Surrogate-model predictions

InGaZnO₄ (IGZO) (P2/m, no. 10), Mg(In)–Al(Ga) pair, an ordered alloy
functional: ML-DFT-HSE06
binding energy (positive if they attract) (Fermi level at the valence band's top): 0.03 eV

monoclinic zirconia, migration of the Al(Zr)–V(Zr) pair, charge state -5
functional: surrogate DFT-r2SCAN
migration barrier: 2.21 eV